Surrogate-model predictions

formula & case & functional & binding energy (positive if they attract) (Li_Ga(-2) + Nb_Ga(+2) → Li_Ga–Nb_Ga(0)) [eV] \\
\hline
β-Ga2O3 & Li_Ga-Nb_Ga pair & ML-HSE06 & 2.11 \\